Please note that all values here are machine-learned estimates of the indicated method's results, not actual calculations or measurements. Some random noise has been added.

The predicted relaxed work of separation (impurity left on the energetically preferred surface) for Sn (100) in contact with MoB2 (10-14) across an interface containing H at a coverage of 0.80 ML (remark: not checked against measurements), using ML-predicted r2SCAN meta-GGA, is 0.4 J/m².
Based on ML-predicted HSE06 hybrid DFT, the binding energy (positive if they attract) (between neutral defects) for As on N's site next to Bi on Ga's site in wurtzite GaN (P63mc) is estimated at 0.61 eV.
For Ce (001) in contact with TaSi2 (10-11) across an interface containing 13.5 atoms of Mn per square nanometre (remark: this method has passed no lab check, and failed one on pairs that react), the ML-predicted r2SCAN+rVV10 separation energy per unit area (after relaxation, impurity kept on the side that minimizes the energy) is about 3.46 J/m².
Method: ML-predicted r2SCAN meta-GGA; property: film-substrate work of separation (including relaxation, with the impurity remaining on the surface where it is more stable); structure: Ni (111) on Hf-terminated SrHfO3 (010) with 10.0 Cl atoms per square nanometre trapped beneath the film (remark: not checked against measurements); value: about 0.5 J/m².
The ML-predicted HSE06 hybrid DFT association energy (> 0 is attractive) for neutral defects for Zn on Zr's site next to interstitial Sc in monoclinic ZrO2 (P21/c) is 6.3 eV.
Here the binding energy (positive if they attract) (between neutral defects) for a Sn–Ti defect pair (Sn_Si–Ti_i) in silicon (Si) is given by ML-predicted HSE06 hybrid DFT as about 0.4 eV.
The ML-predicted HSE06 hybrid DFT value of the pair binding strength (energy by which the neutral pair lies below its separate neutral constituents) for the C adatom in the first coordination shell of one B atom adsorbed on the sheet in ML WSe2 is about 1.4 eV.
Question: For Ga on Si's site next to W on Si's site in diamond cubic Si (Fd-3m), what is the binding energy (positive if they attract) (between neutral defects) in ML-predicted HSE06 hybrid DFT? Answer: about 0.33 eV.
Here the binding energy of the complex (neutral pair from neutral constituents, energy cost of separating the pair) for the Pd_i–P_Si center in zinc-blende Si0.5Ge0.5 (F-43m, ordered alloy) is given by ML-predicted HSE06 hybrid DFT as about 0.65 eV.
In this work, the relaxed work of separation (cost per unit area of detaching the film, with the impurity on the more favourable face) for the Ir (111)/Al-terminated Ti3AlC2 (0001) interface after the addition of a sheet density of 1.4e15 O atoms per cm² (remark: not checked against measurements) at the ML-predicted r2SCAN meta-GGA level is 3.19 J/m².
The interstitial detachment energy (cost of moving the added interstitial far from the cluster, all species neutral) that ML-predicted HSE06 hybrid DFT assigns to the defect in diamond cubic Si (Fd-3m) made by adding an interstitial N atom to a vacancy decorated with one Be on adjacent substitutional sites is about 4.8 eV.
[ML-predicted HSE06 hybrid DFT] The binding energy E$_b$ for neutral defects (positive means attraction) for a Nb substitutional adjacent to an interstitial Pd atom (Nb$_{Si}$–Pd$_{i}$) in diamond cubic Si is about 1.9 eV.
Applied to Ag (111) bonded to α-cristobalite-type SiO2 (001) with S impurities at 1.4e15 cm⁻² in between (remark: not checked against measurements), ML-predicted r2SCAN meta-GGA gives the relaxed separation work as 0.4 J/m².
According to ML-predicted HSE06 hybrid DFT, the binding energy of the complex (neutral defects, energy released on pairing) for an Al–Co defect pair (Al_Ga–Co_Ga) in monoclinic gallium oxide equals 0.51 eV.
Method: ML-predicted r2SCAN+rVV10; property: film-substrate work of separation (including relaxation, with the impurity remaining on the surface where it is more stable); structure: the interface between Pd (111) and baddeleyite-type ZrO2 (111) containing 8.1 O atoms per square nanometre (remark: this method failed a lab check: a work of adhesion's change between two substrates); value: about 1.1 J/m².
The ML-predicted r2SCAN meta-GGA result for the bulk-to-interface segregation energy of interstitial Hf where V3Pt (relaxed from COD 1538794) meets Ge (111) (remark: an idealized interface) is -2.40 eV.
